Machine-learned estimates follow: all values approximate what the named method would give, and none is a calculation or measurement. Some random noise has been added.

For a film of Rh (111) on MgF2 (101) (rutile type) with Al at a dose of 3.9e14 cm^-2 at the interface (remark: not checked against measurements), the surrogate r2SCAN work of separation is about 0.7 J/m².
As for an overlayer of Ta (110) on C-terminated Ti3AlC (111) (antiperovskite type) with an amount of S equivalent to 0.38 ML at the buried interface (remark: not checked against measurements), the interfacial work of separation (both surfaces relaxed, impurity retained by the one that binds it more strongly) with surrogate r2SCAN comes out at 2.5 J/m².
For the Bi (0001)-on-Mo-terminated SrMoO3 (001) (cubic perovskite type) interface carrying O at an areal density of 2.7 nm^-2 (remark: not checked against measurements), the surrogate r2SCAN relaxed work of separation (impurity left on the energetically preferred surface) is about 0.29 J/m².
Next is an interface holding 3.0 atoms/nm² of N between W (110) and Si-terminated CoSi (111) (FeSi type) (remark: this method has passed no lab check, and failed one on pairs that react), where surrogate r2SCAN+rVV10 puts the interfacial work of separation (both surfaces relaxed, impurity retained by the one that binds it more strongly) at 4.0 J/m².
